Machine-learning estimates, not calculations

estimated HSE06 predicts that the C vacancy beside P in place of one Si atom in 4H-SiC has a neutral complex dissociation energy of 2.41 eV.